| Crystal | Functional | Remark | Schottky barrier Φn [eV] |
|---|---|---|---|
| Fd-3m LaNi2(111) on Pmc21 AlGaN2(010) [wurtzite (10-10)] | ML-r2SCAN+rVV10 with HSE06 band edges | this method failed a lab check | 1.98 |
| Pnma Co2Si(001) on Fm-3m LiI(111), fit 2 | ML-r2SCAN+rVV10 with HSE06 band edges | this method failed a lab check | 2.73 |
| P63/mmc Tc(0001) on P63/mmc Li3As(0001) | ML-r2SCAN+rVV10 with HSE06 band edges | this method failed a lab check | -0.28 |
| TaB(010) contact to Bi2Te2S(0001) | ML-r2SCAN+rVV10 with HSE06 band edges | this method failed a lab check | -0.67 |